{"compound": "Si (111)–Ta2Ni interface", "method": "ML-r2SCAN with HSE06 band edges", "remark": "this method failed a lab check", "n-type barrier height [eV]": 0.51}